monolayer GaS on HfTe2 | ML-r²SCAN+rVV10 | unrelaxed interfacial cleavage energy 0.22 J m-2
monolayer TiS3 on Ru(10-10) | ML-r²SCAN+rVV10 | unrelaxed interfacial cleavage energy 4.37 J m-2
1L-PbI$_2$ contacted by Ir (100) | ML-r²SCAN+rVV10 | unrelaxed interfacial cleavage energy 1.65 J m-2
monolayer SnS2 on Zn(0001) | ML-r²SCAN+rVV10 | unrelaxed interfacial cleavage energy 0.52 J m-2
1L-arsenene contacted by Au (100) | ML-r²SCAN+rVV10 | unrelaxed interfacial cleavage energy 0.96 J m-2
1L-PtSe$_2$ contacted by TiN (100) | ML-r²SCAN+rVV10 | unrelaxed interfacial cleavage energy 1.02 J m-2
1L-h-BN contacted by TiN (100) | ML-r²SCAN+rVV10 | unrelaxed interfacial cleavage energy 0.41 J m-2
monolayer ZrS3 on Pd(110) | ML-r²SCAN+rVV10 | unrelaxed interfacial cleavage energy 2.25 J m-2
1L-WS$_2$ contacted by Ir (100) | ML-r²SCAN+rVV10 | unrelaxed interfacial cleavage energy 1.66 J m-2
1L-GaTe contacted by Ag (100) | ML-r²SCAN+rVV10 | unrelaxed interfacial cleavage energy 0.63 J m-2
1L-BiOBr contacted by Sn (100) | ML-r²SCAN+rVV10 | unrelaxed interfacial cleavage energy 0.28 J m-2
monolayer MoSSe (Se side down) on CoSi2(111) | ML-r²SCAN+rVV10 | unrelaxed interfacial cleavage energy 0.39 J m-2
1L-TiS$_3$ contacted by 1T-TaS$_2$ | ML-r²SCAN+rVV10 | unrelaxed interfacial cleavage energy 0.30 J m-2
1L-α-In$_2$Se$_3$ (tetrahedral In down) contacted by 1T-TaSe$_2$ | ML-r²SCAN+rVV10 | unrelaxed interfacial cleavage energy 0.25 J m-2
1L-BiOCl contacted by Al (110) | ML-r²SCAN+rVV10 | unrelaxed interfacial cleavage energy 0.34 J m-2
1L-PtS$_2$ contacted by TaC (100) | ML-r²SCAN+rVV10 | unrelaxed interfacial cleavage energy 1.27 J m-2